{"formula": "NbHf2Sc3N6 (20-1)", "sg": "No. 12", "xc": "ML-r²SCAN", "electron work function [eV]": 2.37}
{"formula": "Nd2Co3Ge5", "sg": "Ibam", "xc": "ML-r²SCAN", "resistivity ρ at 300 K [uOhm cm]": 62}
{"formula": "MnSi3 electrode on amorphous ZrO2", "xc": "ML-r²SCAN", "remark": "a learned potential made the glass", "rigid work of separation [J/m²]": 1.74}
{"formula": "ScHf2C2N", "sg": "No. 16", "xc": "ML-r2SCAN, quasi-harmonic to first order", "mean linear thermal expansion coefficient at 300 K from r2SCAN [ppm/K]": 6.3}
{"formula": "CdRhCu4 (001)", "sg": "No. 123", "xc": "ML-RPBE", "E_ads of OH (RPBE) [eV]": 0.19}
{"formula": "PdFe2 (001)", "sg": "No. 63", "xc": "ML-r²SCAN", "surface energy per unit area [J/m²]": 1.87}
{"formula": "Y2LiSbTe5", "sg": "No. 62", "xc": "ML-r²SCAN", "high-frequency dielectric constant": 11.8}
{"formula": "InIr4Y", "sg": "No. 216", "xc": "ML-r2SCAN, from the Fermi surface", "⟨ħω_p⟩ [eV]": 3.24}